Estimates, from a fitted model

# ML-estimated Debye temperature Θ_D [K]; ML-estimated mean atomic volume [Å³ per atom]; ML-estimated volume modulus [GPa]; ML-estimated coefficient of linear thermal expansion [10⁻⁶/K]
Ba2SeO = 190 28.5 47.5 15.1
PdSTe (No. 164) = 220 20.8 61 10.4
Sr2YIrTe6 = 180 29.8 51 14.4
Fe2CaGe2 = 340 17.15 84 16.1
Zr2Ge0.6N0.4C = 540 14.64 184 7.9
HoPt4Ag = 250 17.17 190 9.7
Co0.85Ge0.15 = 410 11.47 179 12.0
Ni4TlLu = 270 14.30 145 13.1
MnHfSi = 400 15.26 155 10.4
HoNi2Te2C = 230 18.64 69 11.6
Ga6MgGe6 = 290 20.5 64 13.7
Mn2Sb2O5 = 290 15.07 57 8.8
CoNiSr3O6 = 370 13.08 132 12.7
PbSc3 = 260 23.6 62 13.1
AgCu4Gd (No. 216) = 260 15.24 110 15.1
Y2Se3 = 250 27.8 55 10.0
TaFe1.107Os0.123Te3 = 180 24.5 35.8 15.5
Ca0.3Sr0.7Pd3P = 230 17.46 111 14.4
In7Au3Sm = 190 22.3 75 17.4
Ag3GaSb2 = 170 21.3 66 20.1
Ir0.9Sb0.8232Bi0.0168Se (No. 198) = 300 19.66 147 7.4
TlRuRh = 230 16.61 164 10.7
SiH6C2ICl3O = 160 17.63 7.3 31.2
Zn3Mg (No. 221) = 330 16.17 63 24.2
NiLaGe3 (No. 65) = 300 18.88 95 13.4
AlSiRh = 440 14.16 171 10.5
GeTe2Se6 = 170 27.8 22.8 17.2
FeCrPO = 480 11.32 148 11.0
SePtCo = 250 15.42 140 12.5
FeY3Ge7 = 320 19.21 89 14.5
YbRu4P12 = 540 15.10 173 7.3
CoHfAs = 370 14.93 176 9.3